Machine-learning estimates, not calculations

[surrogate r2SCAN+rVV10] hexagonal Zr(10-11) on top of orthorhombic Ti₆Ge₅(110): work of separation = 3.9 J/m2
[surrogate r2SCAN+rVV10] tetragonal Hf₂Si(101) on top of cubic Ir(100): work of separation = 5.4 J/m2